Estimated by a model fitted to DFT

- diamond cubic Si, Ga-on-Si substitution and the Se_Si substitutional defect side by side: surrogate HSE06 binding energy for all-neutral constituents 1.89 eV
- zinc-blende GaAs (space group F-43m), nearest-neighbor pair of the Ga vacancy and substitutional Hf on the Ga sublattice: surrogate HSE06 binding energy for E_F pinned at the valence band's top 0.29 eV
- m-ZrO2, first-neighbour pair formed by Mo at a site normally held by Zr and substitutional Zn on the Zr site: ML-estimated HSE06 binding energy for Mo_Zr(+2) + Zn_Zr(+1) → Mo_Zr–Zn_Zr(+3) 0.01 eV
- β-Si3N4 (space group P63/m), nearest-neighbour pair of the In_Si substitutional defect and the Zr_Si substitutional defect: estimated HSE06 binding energy evaluated at the valence band's top 0.16 eV
- C (space group Fd-3m), Mn_C-V_C pair carrying total charge +1, diamond-cubic: estimated HSE06 kinetic barrier to long-range diffusion 8.15 eV
- CuAu-type InGaAs2, Re_In-S_As complex, an ordered alloy: surrogate HSE06 (remark: shallow levels aren't counted) location of ε(+2/+1) above the valence band edge 0.09 eV
- cubic CdTe, complex of an In atom occupying a Cd site and O in place of one Te atom: ML-HSE06 binding energy (positive if they attract) (In_Cd(+1) + O_Te(0) + 2 e⁻ → In_Cd–O_Te(-1)) 0.12 eV
- bixbyite In2O3, Al on In's site next to S on O's site: surrogate HSE06 binding energy of the pair in charge state +6 1.15 eV
- wurtzite AlN (space group P63mc), C on N's site next to interstitial C: surrogate HSE06 binding energy (positive if they attract) (C_N(-1) + C_i(-2) → C_N–C_i(-3)) -0.59 eV
- BN (space group F-43m), single Cu atom replacing B and the La-on-B substitution side by side: ML-estimated HSE06 (remark: shallow levels aren't counted) +2/+1 transition level relative to the CBM (downward) 5.71 eV
- α-Al2O3, Cd on the Al site paired with Mo on the Al site: estimated HSE06 (remark: shallow levels aren't counted) transition level above valence band (-1/-2) 6.72 eV
- TiO2 (space group I41/amd), As_O–V_O complex in the -1 charge state, anatase: ML-estimated r2SCAN migration barrier 2.88 eV
- tetragonal SrTiO3 (space group I4/mcm), complex of the Ti vacancy and the Ta_Sr substitutional defect at nearest-neighbour separation: ML-predicted HSE06 binding energy of the complex formed via Ta_Sr(+3) + v_Ti(-4) → Ta_Sr–v_Ti(-1) 0.97 eV
- ZrSiO4 (space group I41/amd), nearest-neighbour configuration of one Li atom in an interstitial position and O on the Si sublattice: ML-estimated HSE06 binding energy for O_Si(-2) + Li_i(+1) → O_Si–Li_i(-1) 2.31 eV
- 2H-MoS2 (space group P63/mmc), O at a S site next to substitutional Sn on the Mo sublattice: ML-HSE06 pair binding energy (O_S(0) + Sn_Mo(-2) → O_S–Sn_Mo(-2)) 0.29 eV
- HfZrO4 (space group Pc), Cd_Hf substitution paired with La replacing a Hf atom, an ordered alloy: ML-estimated HSE06 binding energy in the neutral charge state 0.82 eV